Estimated by a model fitted to DFT

{"formula": "wurtzite AlN", "sg": "P63mc", "case": "Si on N's site next to interstitial N", "xc": "ML-HSE06", "remark": "shallow levels aren't counted", "acceptor level (0/−1) above E_v [eV]": 3.71}
{"formula": "cubic calcium difluoride", "sg": "Fm-3m, No. 225", "case": "interstitial Cr diffusion, fluorite-type, +2 charge state", "xc": "surrogate r2SCAN", "migration barrier [eV]": 1.89}
{"formula": "CuAu-type In0.5Ga0.5As", "case": "In vacancy next to a Hf-for-Ga substitution, ordered alloy structure", "xc": "surrogate HSE06", "E_b (Hf_Ga[+1] + V_In[−2] ⇌ (Hf_Ga–V_In)[−1], isolated defects minus complex) [eV]": 0.77}
{"formula": "2H-tungsten(IV) selenide", "case": "Ta-for-W substitution next to an O-for-Se substitution", "xc": "estimated HSE06", "remark": "shallow levels aren't counted", "acceptor level (0/−1) above E_v [eV]": 0.07}
{"formula": "monoclinic gallia", "case": "F in an interstitial position next to a Ti-for-Ga substitution", "xc": "surrogate HSE06", "remark": "shallow levels aren't counted", "acceptor level (0/−1) above E_v [eV]": 4.05}
{"formula": "rock-salt magnesia", "case": "Mg vacancy next to a Fe-for-Mg substitution", "xc": "ML-estimated HSE06", "remark": "shallow levels aren't counted", "acceptor level (0/−1) above E_v [eV]": 1.41}
{"formula": "alpha-aluminium oxide", "case": "native O interstitial next to a C-for-O substitution", "xc": "ML-estimated HSE06", "E_b (neutral pair from neutral constituents, isolated defects minus complex) [eV]": 3.3}
{"formula": "GaAs", "sg": "F-43m", "case": "Cd migration by the vacancy mechanism, zinc-blende, on Ga's site, paired with a vacancy of Ga, charge -4", "xc": "ML-estimated r2SCAN", "migration barrier [eV]": 2.05}
{"formula": "wurtzite GaN", "sg": "P63mc", "case": "Fe on Ga's site next to Si on N's site", "xc": "estimated HSE06", "remark": "shallow levels aren't counted", "donor level (+1/0) above E_v [eV]": 1.03}
{"formula": "monoclinic HfO2", "sg": "P21/c", "case": "Cd on Hf's site next to Mn on Hf's site", "xc": "surrogate HSE06", "E_b (Cd_Hf[−2] + Mn_Hf[−3] ⇌ (Cd_Hf–Mn_Hf)[−5], isolated defects minus complex) [eV]": -1.13}
{"formula": "4H-carborundum", "case": "Ni in an interstitial position next to Na in an interstitial position", "xc": "estimated HSE06", "E_b (Na_i[+1] + Ni_i[0] ⇌ (Na_i–Ni_i)[+1], isolated defects minus complex) [eV]": 0.3}
{"formula": "alpha-quartz silicon dioxide", "case": "native O interstitial next to C in an interstitial position", "xc": "ML-HSE06", "remark": "shallow levels aren't counted", "acceptor level (0/−1) above E_v [eV]": 5.17}
{"formula": "cubic aluminium arsenide", "sg": "F-43m, No. 216", "case": "interstitial Ta diffusion, zinc-blende, -1 charge state", "xc": "ML-r2SCAN", "migration barrier [eV]": 1.69}
{"formula": "sinoite (disilicon dinitride oxide)", "case": "O vacancy next to a Ca-for-Si substitution", "xc": "ML-predicted HSE06", "E_b (Fermi level at the conduction band minimum, isolated defects minus complex) [eV]": 0.06}
{"formula": "CoSi2", "sg": "Fm-3m", "case": "Ru migration by the vacancy mechanism, fluorite-type, on Si's site, paired with a vacancy of Si", "xc": "ML-predicted r2SCAN", "migration barrier [eV]": 1.96}
{"formula": "hexagonal zinc(II) oxide", "sg": "P63mc, No. 186", "case": "interstitial Ru diffusion, wurtzite, +3 charge state", "xc": "estimated r2SCAN", "migration barrier [eV]": 1.37}